Ca4As2Se (space group Cmcm) (at 300 K) was studied in ML-r2SCAN meta-GGA, where its isotopically pure lattice thermal conductivity equals 1.90 W/(m K). the BiGaO3/LaGa0.5Al0.5O3 interface on a (001) PbHf0.25Ti0.75O3 substrate was studied in an ML model of a dielectric-dependent hybrid with spin–orbit coupling (remark: this method failed a lab check), where its electron barrier from the first layer into the second equals 1.47 eV. Within ML-r²SCAN with HSE06 band edges, Mo2N on top of ZnTe(001) (remark: this method failed a lab check) is found to have an electron barrier of 1.40 eV. Within ML-r2SCAN meta-GGA, a-(In2O3)0.661(GeO2)0.261(Ga2O3)0.078 (remark: a learned potential made the glass) is found to have a static dielectric constant of 14.8. Within ML-r²SCAN+rVV10, P63/mmc WB2(0001) on F-43m GaN(110) (remark: this method failed a lab check) is found to have a work of separation of 3.49 J/m². Within ML-r²SCAN+rVV10 with HSE06 band edges, ScB2(10-11) (P6/mmm) on a Bi2Se3O10(100) (C2/c) substrate (remark: this method failed a lab check) is found to have an electron barrier of 1.44 eV. LiScMn3O8 (space group P-1) was studied in ML-r²SCAN+U, where its static permittivity equals 15.6. amorphous As28Sb16Ge8Te24Se24 was studied in ML-HSE06 hybrid DFT (remark: a learned potential made the glass), where its estimated gap without tail states equals 1.60 eV.